Surrogate-model predictions

Task: estimate the ML-HSE06 result for a Ga_O substitution paired with a hydrogen interstitial in bixbyite In2O3 (Ia-3).
Answer: binding energy (positive if they attract) (Ga_O(+3) + H_i(+1) → Ga_O–H_i(+4)) -0.78 eV